Properties predicted by machine learning for known or invented materials

Q: What does ML-r²SCAN+rVV10 give for TaGaSnAs4O12 in C2?
A: The elastic shear modulus is 23.8 GPa.

Q: What does ML-r2SCAN give for RhPtZnGa in #216?
A: The intraband plasma frequency is 5.84 eV.

Q: What does ML-r2SCAN give for the PtGe–AlN(10-10) interface?
A: The specific interface energy γi is 2.01 J m⁻².

Q: What does ML-r2SCAN give for the SrPdSi2O7(111) surface in #14 (from the bulk band edges)?
A: The ionisation energy is 6.85 eV.

Q: What does ML-r2SCAN give for Rb5AgP2 in R-3m?
A: The elastic shear modulus is 7.6 GPa.

Task: estimate the ML-r²SCAN+D3 result for S0.38As0.36Ge0.17Ga0.09 glass (remark: a learned potential made the glass).
Answer: estimated gap without tail states 1.61 eV

Task: estimate the ML-r2SCAN result for LiSbS2 in #15 (at T = 300 K).
Answer: isotope-pure lattice thermal conductivity (LTC) 1.19 W/m·K

Task: estimate the ML-r2SCAN result for Ti2TaB6 in R-3m.
Answer: intraband plasma frequency 5.83 eV

Q: What does ML-r2SCAN give for Ag6W3O8(TeO3)4 in #15?
A: The average electron effective mass is 4.2 m_e.

Q: What does ML-r²SCAN+rVV10 give for Cs36TlBr39 in #25?
A: The bulk modulus is 13.5 GPa.

Task: estimate the ML-r2SCAN result for LaY5Ga2Pt6Au in Aea2.
Answer: estimated bandgap energy 0.00 eV

Q: What does ML-r2SCAN give for the SbO2H(011) surface in #19 (from the bulk band edges)?
A: The ionisation energy is 5.92 eV.